TiSi8N12 [Pm, monoclinic] | ML-DFT-r2SCAN | shear modulus 115 GPa
In6HfS8 [Fm-3m] | ML-DFT-r2SCAN | shear modulus 24.2 GPa
Cu9Mg2Y [P63/mmc, hexagonal] | ML-DFT-PBEsol | shear modulus 46.4 GPa
Sr4NbC3N2 [R-3m] | ML-DFT-r2SCAN | shear modulus 32.2 GPa